Neural-network predictions for possibly hypothetical materials (not simulated directly)

formula, symmetry, case, method, remark, result
interface of In0.625Ga0.375As0.9375P0.0625 with ZnxCd1−xS (x = 0.375) (substrate: InP(001)), -, -, ML-HSE06 + spin-orbit coupling, this method failed a lab check, hole barrier from the first layer into the second 1.24 eV
amorphous Ru45Si34Sc12Al9 oxide, -, -, ML-r²SCAN, a learned potential made the glass, formation energy -2.52 eV/atom
Zn2CuAgF12, R-3, (01-12)-oriented surface, ML-r2SCAN+U, -, ionization energy 9.23 eV
In0.3125Al0.6875As0.3125P0.375Sb0.3125/Si0.4375Ge0.5625 on Si(001), -, -, ML-HSE06 + spin-orbit coupling, this method failed a lab check, electron barrier from the first layer into the second 0.10 eV
P-3m1 TiSe2(0001) on Fd-3m ZnGa2O4(100), -, -, ML-r2SCAN+rVV10 with HSE06 band edges, this method failed a lab check, electron barrier 0.61 eV
Al3Sc(111) on Si-ended La2SiO5(010) (X1 oxyorthosilicate structure), -, -, ML-r2SCAN+rVV10 with HSE06 band edges, -, electron barrier 1.68 eV
Li2CoBr4, I-42m, -, ML-r2SCAN+U+rVV10, -, mean electron mass 27.3 m_e
PtHfO4, P-1, (001)-oriented surface, ML-r²SCAN, -, surface energy 1.46 J/m2
Al0.0625Ga0.9375P0.1875Sb0.8125/In0.125Al0.875As0.125Sb0.875 on In0.4375Ga0.5625Sb(001), -, -, ML-HSE06 + spin-orbit coupling, this method failed a lab check, electron barrier from the first layer into the second 0.70 eV
Mg2Mn3Te2O12, P-1, -, ML-r2SCAN+rVV10, -, energy of formation -1.91 eV/atom
interface between cobalt distannide and silicon (100), -, -, ML-r2SCAN with HSE06 band edges, this method failed a lab check, electron barrier 0.60 eV
ScZr2As3, P4/nmm, -, ML-r²SCAN, -, shear modulus 67 GPa
AlAs0.75Sb0.25/Al0.5Ga0.5As0.5625Sb0.4375 on InAs(001), -, -, ML-HSE06 + spin-orbit coupling, this method failed a lab check, electron barrier from the first layer into the second 0.09 eV
AgBiVO5, P-1, -, ML-r2SCANh, without LO-TO splitting, top optical phonon 866 cm-1
hexagonal lanthanum (0001) on top of tin selenide (100) (Pnma), -, -, ML-r2SCAN+rVV10 with HSE06 band edges, this method failed a lab check, electron barrier 0.03 eV
BaNbS3, P63/mmc, -, ML-r²SCAN, -, plasma frequency 2.22 eV